Task: estimate the ML-r²SCAN result for ScZrRh (P42/mmc, #131).
Answer: plasma frequency 3.7 eV

Task: estimate the ML-r²SCAN result for Y2IrSi2 (C2/m, #12).
Answer: plasma frequency 2.6 eV

Task: estimate the ML-r²SCAN result for Hf4CoPdP2 (Pm).
Answer: plasma frequency 2.6 eV

Q: What does ML-r²SCAN give for Hf5B12 (R-3m, #166)?
A: The plasma energy in r2SCAN is 4.4 eV.

Task: estimate the ML-r²SCAN+rVV10 result for Sc2Pd5Bi3 (P4/mmm).
Answer: plasma frequency 3.7 eV

Q: What does ML-r²SCAN give for ordered Sn0.5Si0.5Au2Ga4 (P4mm, #99)?
A: The plasma frequency is 5.5 eV.

Q: What does ML-r²SCAN give for Zr21Sc2Co3Si9 (P-62m, #189)?
A: The plasma frequency is 2.1 eV.

Task: estimate the ML-r²SCAN result for YFeIr2 (Cmcm, #63).
Answer: plasma frequency 2.7 eV